Output of a DFT surrogate for known or invented materials.

## CoPt2Al2 (space group Pmmn)
ML-r²SCAN results
Fermi-level density of states g(E_F) in the presence of SOC: 0.313 per eV per atom